ML estimates for real and hypothetical materials:

- Si₁₆H₁₂F₃NS₂ [P1̄, triclinic]: ML-r2SCAN+rVV10 shifted to the HSE06 gap ideal solar cell efficiency for a 0.5 μm thick absorber with direct absorption only 11.3 %
- TlPTeO₅ [P1̄, triclinic]: ML-r2SCAN+U shifted to the HSE06 gap ideal solar cell efficiency for a 0.5 μm thick absorber with direct absorption only 0.0 %
- In₂Ca₄Na₂As₂O₁₃ [Cmcm, orthorhombic]: ML-r2SCAN shifted to the HSE06 gap ideal solar cell efficiency for a 0.5 μm thick absorber with direct absorption only 0.0 %
- rubidium potassium niobium telluride Rb₂KNbTe₄ [I4̄2m, tetragonal]: ML-r2SCAN+rVV10 shifted to the HSE06 gap ideal solar cell efficiency for a 0.5 μm thick absorber with direct absorption only 27.8 %
- LiGeSe [Pbca, orthorhombic]: ML-r2SCAN shifted to the HSE06 gap ideal solar cell efficiency for a 0.5 μm thick absorber with direct absorption only 22.8 %
- MnSbO₂F₈ [P2₁/c, monoclinic]: ML-r2SCAN+rVV10 shifted to the HSE06 gap ideal solar cell efficiency for a 0.5 μm thick absorber with direct absorption only 0.3 %
- Na₃Sb₃O₁₄As₂ [P2₁/c, monoclinic]: ML-r2SCAN shifted to the HSE06 gap ideal solar cell efficiency for a 0.5 μm thick absorber with direct absorption only 0.1 %
- LuBi2InO6 [P21/c]: ML-r2SCAN shifted to the HSE06 gap + SOC ideal solar cell efficiency for a 0.5 μm thick absorber with direct absorption only 0.4 %
- N2O3F [Cmcm]: ML-r2SCAN+U shifted to the HSE06 gap ideal solar cell efficiency for a 0.5 μm thick absorber with direct absorption only 0.8 %
- Ca7MnN6 [Pbcn]: ML-r2SCAN shifted to the HSE06 gap ideal solar cell efficiency for a 0.5 μm thick absorber with direct absorption only 26.6 %
- SnCo₃CrCa₃Rb₆F₂₅ [P2₁/c, monoclinic]: ML-r2SCAN+U shifted to the HSE06 gap ideal solar cell efficiency for a 0.5 μm thick absorber with direct absorption only 0.3 %
- barium arsenide BaAs₂ [P2₁/c, monoclinic]: ML-r2SCAN+rVV10 shifted to the HSE06 gap ideal solar cell efficiency for a 0.5 μm thick absorber with direct absorption only 23.6 %